# Properties predicted by machine learning for possibly hypothetical materials (not simulated directly)

Crystal, Symmetry, Method, ε(0)
Ga8SbAs7, F-43m, ML-r2SCANh, 13.3